Estimates, from a fitted model

For each compound: ML-estimated formation enthalpy [eV atom⁻¹]; ML-estimated thermal expansion coefficient [10⁻⁶ K⁻¹]; ML-estimated highest phonon frequency [wavenumbers]
Ba4PH2Cl3 -1.81, 21, 790
Mg₃RuI₆O₂₀ -1.03, 21, 870
I41/a NaMnO4 -1.37, 36, 910
Sr₀.₄₉₇₈Ba₀.₄₉₇₈Pr₀.₀₀₃ZrO₃ -3.67, 7.9, 760
Fe₀.₅Li₁.₅N₀.₉₁ -0.55, 17, 720
Cmcm TiBW -0.59, 6.1, 640
Cr₀.₀₃Si₂W₀.₉₇ -0.31, 7.9, 450
Nd₂Ge₂O₇ -2.90, 8, 840
Cmcm NaBrO2F2 -1.11, 43, 780
LaSi3 -0.51, 13, 390
FeH₂ 0.00, 17, 1600
FeAs₄ -0.18, 11, 340
NaNbTeO₆ -2.02, 12, 840
CsH₃BrCl₃ -1.08, 39, 1900
Y₂Se₃ -2.14, 10, 220
Ca2W2SeO10 -2.38, 15, 970
Cs₂NdAgCl₆ -2.18, 25, 280
CuHf₂N -1.02, 8.0, 520
ErFeS₃ -1.45, 13, 360
Sr₂Sc₂O₅ -3.57, 10, 700
Al4Zn3Sb4As2 -0.29, 7.2, 350
Sn₂O(NbO₄)₂ -2.44, 4.1, 880
P21/c CoF4 -1.64, 24, 710
Cs2YAgCl6 -2.20, 25, 290
Cr₀.₈₈Te₀.₁₂ 0.01, 12, 310
NbPd₂ -0.37, 10, 220
PPt6 -0.17, 9, 340
Cu3AuTe2 -0.12, 15, 200
Fm3̄m ZrAlZn₂ -0.49, 13, 300
BeAs -0.25, 9, 540
YbCu₃ -0.16, 17, 220
HTeF₃ -1.58, 29, 1800